This document contains no calculations or measurements, only machine-learned estimates of what each named method would give. Some random noise has been added.

With the surrogate HSE06 functional, the binding energy (positive if they attract) (between neutral defects) for As_Ge–Cd_Ge in Ge works out to 1.6 eV.
For the (v_Si + Sn_Si) complex in zinc blende SiGe (an ordered alloy), the binding energy Eb for neutral defects (positive = bound) expected from surrogate HSE06 is 0.4 eV.
With surrogate HSE06, the E_bind (neutral pair from neutral constituents, positive = bound) for interstitial Na next to interstitial Ti in diamond-cubic Ge (Fd-3m) is about 1.33 eV.
With the surrogate HSE06 functional, the pair binding energy for neutral defects (energy released on pairing) for a defect pair of Zn at an interstitial site and vanadium at an interstitial site in zinc-blende SiGe (ordered alloy structure) works out to 1.2 eV.
Applied to the Y-C pair (Y_Ge–C_i) in germanium, surrogate HSE06 gives the binding energy (positive if they attract) (between neutral defects) as about 2.0 eV.
As for Fe on Ge's site next to interstitial Cu in diamond-cubic Ge (Fd-3m), the binding energy (positive if they attract) (between neutral defects) with surrogate HSE06 comes out at about 1.3 eV.
Result for Na_Si-B_i in elemental silicon (Si), surrogate HSE06 level, binding energy (positive if they attract) (between neutral defects): 4.8 eV.
The surrogate HSE06 number for the cumulative binding energy of a complex of one vacancy and two Te and one B on adjoining lattice sites in Si-I (remark: all defects neutral) is 6.8 eV.
Applied to the Pt$_{i}$-Cl$_{Si}$ associate in Si-I, surrogate HSE06 gives the association energy (isolated defects minus complex) for neutral pair from neutral constituents as 2.4 eV.
The surrogate HSE06 result for the binding energy of the added interstitial of a vacancy whose nearest neighbours include one C in diamond cubic silicon after capturing the Pd_i defect (remark: all defects neutral) is 4.3 eV.
Within the surrogate HSE06 approximation, the interstitial detachment energy (cost of moving the added interstitial far from the cluster, all species neutral) for an extra boron atom between lattice sites held at a single As4V defect in diamond cubic Si (Fd-3m) takes the value 3.5 eV.
Going by surrogate HSE06, the E_bind (positive means attraction) for neutral defects for Cu on Ge's site next to Mg on Ge's site in zinc-blende SiGe (F-43m, an ordered alloy) should be 1.0 eV.
The binding energy (positive if they attract) (between neutral defects) for the Co(Si)–Ru(Si) pair in zinc-blende Si0.5Ge0.5 (chemically ordered alloy), according to surrogate HSE06, is about 0.3 eV.
The predicted Eb for neutral pair from neutral constituents (positive = bound) for a Fe(Ge)-O(Ge) pair in diamond-cubic germanium, using surrogate HSE06, is 1.92 eV.
Entry for a H–F defect pair (Hᵢ–Fᵢ) in zinc-blende Si₀.₅Ge₀.₅ (an ordered alloy): surrogate HSE06 binding energy (positive if they attract) (between neutral defects) = 1.6 eV.
